Estimates for ideal, clean interfaces

[ML-r²SCAN+rVV10] AgI(110)/RbO(011) junction: ideal work of separation = 0.32 J/m2
[ML-r²SCAN+rVV10] Ti3Ge(110)/ScGe2(010) junction: ideal work of separation = 2.97 J/m2
[ML-r²SCAN+rVV10] Nb3Sn(100)/PdCu3(100) junction: ideal work of separation = 3.64 J/m2
[ML-r²SCAN+rVV10] P63/mmc Er(0001) on P-31m Ta2N(0001): ideal work of separation = 4.16 J/m2